Estimates, from a fitted model

# ML-estimated formation enthalpy [eV/atom]; ML-estimated volume per atom V₀ [Å³ per atom]
Ge₂Th: -0.62, 22.9
U₂GeH₄O₁₀: -2.24, 12.77
Tl₂NaPuI₆: -1.14, 40.9
U₂.₂Ti₀.₈O₆: -3.60, 13.13
Ag₄UO₅: -1.42, 14.63
Rb₄UNb₂O₁₀: -2.81, 17.91
Pu₃₁Cu₂₀: -0.19, 22.0
ThGe₂O₆: -2.71, 13.15
ThSi₀.₂Sb₁.₈: -0.91, 28.1
K₆NdThF₁₃: -3.62, 18.35
Pu₃Ti₂Ni₅: -0.36, 16.51